Task: estimate the ML-r²SCAN result for tetragonal Cu4Ga3TaBa2 [No. 115].
Answer: lightness (L*) 78.5

Task: estimate the ML-r²SCAN result for HfMgZr6Sc2Sb4 [P-62m].
Answer: lightness (L*) 75.2

Task: estimate the ML-r²SCAN result for tetragonal Sc2Sb3Se [No. 99].
Answer: lightness (L*) 76.1

Task: estimate the ML-r²SCAN result for rhombohedral Mo7Mn3Au [No. 167].
Answer: lightness (L*) 82.5

Q: What does ML-r²SCAN give for triclinic ZnNi8P2 [No. 2]?
A: The lightness (L*) is 78.9.

Task: estimate the ML-r²SCAN result for InMo13P9 [P-6m2].
Answer: lightness (L*) 77.6

Task: estimate the ML-r²SCAN result for cubic Au2BaCa [No. 225].
Answer: lightness (L*) 67.8

Task: estimate the ML-r²SCAN result for orthorhombic Ca2B4AsIr5 [No. 42].
Answer: lightness (L*) 72.0